# Neural-network predictions for real and hypothetical materials

Task: estimate the ML-r²SCAN result for Si0.57Al0.33Ta0.1O1.043N0.561 glass (remark: a learned potential made the glass).
Answer: formation energy -2.24 eV/atom

Task: estimate the ML-r²SCAN+D3 result for amorphous Ge31Sb15Si9Te45 (remark: a learned potential made the glass).
Answer: formation energy 0.07 eV/atom

Q: What does ML-r²SCAN give for amorphous Si64Ta27Ti9 oxynitride with 33% N (remark: a learned potential made the glass)?
A: The formation energy is -2.22 eV/atom.

Task: estimate the ML-r²SCAN result for amorphous Si96Y4 oxynitride with 14% N (remark: a learned potential made the glass).
Answer: formation energy -2.62 eV/atom

Q: What does ML-r²SCAN+D3 give for Sb21Ge79 glass (remark: a learned potential made the glass)?
A: The formation energy is -0.06 eV/atom.

Q: What does ML-r²SCAN give for amorphous Si90Ta10 oxynitride with 18% N (remark: a learned potential made the glass)?
A: The formation energy is -2.49 eV/atom.

Q: What does ML-r²SCAN give for amorphous Sb81Y19 oxynitride with 8% N (remark: a learned potential made the glass)?
A: The formation energy is -1.91 eV/atom.

Task: estimate the ML-r²SCAN result for 41.6Al2O3-40SiO2-18.4Sc2O3 glass (mol%) (remark: a learned potential made the glass).
Answer: formation energy -3.19 eV/atom

Task: estimate the ML-r²SCAN result for amorphous Sr60Al22Si18 oxide (remark: a learned potential made the glass).
Answer: formation energy -3.17 eV/atom

Task: estimate the ML-r²SCAN+D3 result for As44Ga5Se25S26 glass (remark: a learned potential made the glass).
Answer: formation energy -0.09 eV/atom

Q: What does ML-r²SCAN give for 76.5SiO2-16Y2O3-7.4Ta2O5 glass (mol%) (remark: a learned potential made the glass)?
A: The formation energy is -3.14 eV/atom.

Q: What does ML-r²SCAN give for amorphous Mg54As29Sc11Y6 oxide (remark: a learned potential made the glass)?
A: The formation energy is -2.76 eV/atom.

Q: What does ML-r²SCAN give for amorphous Sb50La37Sr13 oxynitride with 6% N (remark: a learned potential made the glass)?
A: The formation energy is -2.51 eV/atom.

Task: estimate the ML-r²SCAN result for 70.1SiO2-29.9Y2O3 glass (mol%) (remark: a learned potential made the glass).
Answer: formation energy -3.34 eV/atom

Task: estimate the ML-r²SCAN+D3 result for Se17Ge15Te68 glass (remark: a learned potential made the glass).
Answer: formation energy 0.05 eV/atom

Task: estimate the ML-r²SCAN result for Si0.55Mg0.39Y0.06O1.053N0.351 glass (remark: a learned potential made the glass).
Answer: formation energy -2.48 eV/atom

Q: What does ML-r²SCAN give for amorphous Si62Al38 oxynitride with 24% N (remark: a learned potential made the glass)?
A: The formation energy is -2.46 eV/atom.

Q: What does ML-r²SCAN give for Si0.46Al0.37Y0.17O1.073N0.438 glass (remark: a learned potential made the glass)?
A: The formation energy is -2.55 eV/atom.

Q: What does ML-r²SCAN give for amorphous Si56Ta44 oxide (remark: a learned potential made the glass)?
A: The formation energy is -2.92 eV/atom.

Q: What does ML-r²SCAN give for 34.4Al2O3-47.3SiO2-11.5Ta2O5-6.9Y2O3 glass (mol%) (remark: a learned potential made the glass)?
A: The formation energy is -3.08 eV/atom.

Q: What does ML-r²SCAN+D3 give for Ge10Te90 glass (remark: a learned potential made the glass)?
A: The formation energy is 0.10 eV/atom.

Task: estimate the ML-r²SCAN result for amorphous As88Sr12 oxide (remark: a learned potential made the glass).
Answer: formation energy -1.92 eV/atom

Task: estimate the ML-r²SCAN result for 54Al2O3-41.3SiO2-4.8Y2O3 glass (mol%) (remark: a learned potential made the glass).
Answer: formation energy -3.11 eV/atom

Task: estimate the ML-r²SCAN+D3 result for Ge15Ga19S66 glass (remark: a learned potential made the glass).
Answer: formation energy -0.42 eV/atom

Task: estimate the ML-r²SCAN result for amorphous Ti67Ge21Y12 oxide (remark: a learned potential made the glass).
Answer: formation energy -2.78 eV/atom

Q: What does ML-r²SCAN give for 48.5GeO2-18.3Al2O3-33.1ZrO2 glass (mol%) (remark: a learned potential made the glass)?
A: The formation energy is -2.75 eV/atom.

Q: What does ML-r²SCAN give for amorphous Al80Ti11Si9 oxide (remark: a learned potential made the glass)?
A: The formation energy is -3.11 eV/atom.

Q: What does ML-r²SCAN give for amorphous Ge50Sr26La24 oxide (remark: a learned potential made the glass)?
A: The formation energy is -2.80 eV/atom.

Task: estimate the ML-r²SCAN result for amorphous As74Mg26 oxide (remark: a learned potential made the glass).
Answer: formation energy -2.12 eV/atom

Q: What does ML-r²SCAN+D3 give for amorphous As33Sb13S41Se13 (remark: a learned potential made the glass)?
A: The formation energy is -0.08 eV/atom.

Task: estimate the ML-r²SCAN+D3 result for As33Sb13S12Te33Se9 glass (remark: a learned potential made the glass).
Answer: formation energy 0.03 eV/atom

Q: What does ML-r²SCAN give for Si0.77Sr0.19Mg0.04O1.423N0.232 glass (remark: a learned potential made the glass)?
A: The formation energy is -2.70 eV/atom.